Machine-learning estimates, not calculations

Calculations on Ta₂C(01-11) [P-3m1]/Fe₄N(111) [Pm-3m] with surrogate r²SCAN+rVV10 yield a W_sep of 4.55 J m-2. Calculations on YB-terminated YB₂(11−21) covered by Ca(111) with surrogate r²SCAN+rVV10 (remark: this method has passed no lab check, and failed one on pairs that react) yield a W_sep of 1.93 J m-2. With surrogate r²SCAN+rVV10, we obtain for ScGe₂(010) [Cmcm]/Pt₂Si(100) [I4/mmm] a W_sep of 2.99 J m-2. Calculations on P63/mmc Ta4AlC3(0001) on C2/c LaNbO4(110) with surrogate r²SCAN+rVV10 (remark: this method failed a lab check: work of separation) yield a W_sep of 1.1 J m-2. Calculations on Pm-3m BaSnO3(100) on F-43m CdSe(110) with surrogate r²SCAN+rVV10 yield a W_sep of 0.99 J m-2. Calculations on LiPb(01-12) [R-3m]/Ir₃Ge₇(110) [Im-3m] with surrogate r²SCAN+rVV10 yield a W_sep of 1.59 J m-2. Calculations on Nb(100) [Im-3m]/BaAgP(0001) [P6₃/mmc] with surrogate r²SCAN+rVV10 (remark: this method failed a lab check: work of separation) yield a W_sep of 0.68 J m-2. Calculations on Ho(0001) [P6₃/mmc]/HfRu(100) [Pm-3m] with surrogate r²SCAN+rVV10 yield a W_sep of 4.21 J m-2. With surrogate r²SCAN+rVV10, we obtain for Ir(100) [Fm-3m]/CuCl(110) [F-43m] (remark: this method failed a lab check: work of separation) a W_sep of 2.03 J m-2. With surrogate r²SCAN+rVV10, we obtain for Fm-3m ThP(100) on Ibam SiSe2(110) (remark: this method failed a lab check: work of separation) a W_sep of 0.47 J m-2. Calculations on V(100) [Im-3m]/Ge₂As₂Te₅(0001) [P-3m1] with surrogate r²SCAN+rVV10 (remark: this method failed a lab check: work of separation) yield a W_sep of 2.56 J m-2. Calculations on Sm₂O₂S(0001) [P-3m1]/BaZnO₂(0001) [P3₁21] with surrogate r²SCAN+rVV10 yield a W_sep of 1.07 J m-2. With surrogate r²SCAN+rVV10, we obtain for Mo₃Ga(110) [Pm-3n]/Nb₃Pt(100) [Pm-3n] a W_sep of 5.24 J m-2. With surrogate r²SCAN+rVV10, we obtain for NiTe₂(0001) [P-3m1]/Ir(111) [Fm-3m] a W_sep of 2.16 J m-2. With surrogate r²SCAN+rVV10, we obtain for P63/mmc Zr(10-11) on I4/mcm Ta2Ni(110) a W_sep of 4.45 J m-2. Calculations on Sb₂Te₃(0001) [R-3m]/WO₃(001) [P4/nmm] with surrogate r²SCAN+rVV10 yield a W_sep of 0.28 J m-2.